Machine-learning estimates for known or invented materials (not simulated directly):

FeCo4Ni10Ge3Rh3 (P-3m1) by ML-DFT-r2SCAN → bulk resistivity × electron mean free path 12 ×10⁻¹⁶ Ω m²
NbAuZn2 (P4/mmm) by ML-DFT-r2SCAN → spectral width of the hyperbolic regime 0.00 eV
Ag2CuAlO4 (P2/m) by ML-r2SCAN+U and HSE06 → wavenumber of the most intense infrared band 491 1/cm
Ba2SrRuO6 (P21/c) by ML-DFT-r2SCAN → density of states at the Fermi energy including spin-orbit interaction 0.44 per eV per atom
Ti3Mn3Pd (P63/m) by ML-DFT-r2SCAN → plasma frequency along the direction where it is lowest 1.6 eV
CsRb3O2 (Pn-3m) by ML-r2SCAN + SOC → r2SCAN-calculated gap including spin-orbit effects 1.6 eV
Y2MgPdO6 (P21/c) by ML-DFT-r2SCAN → conduction-band density-of-states effective mass 6 mₑ
YSiBO5 (C2/c) by ML-r2SCAN shifted to the HSE06 gap → Abbe coefficient 71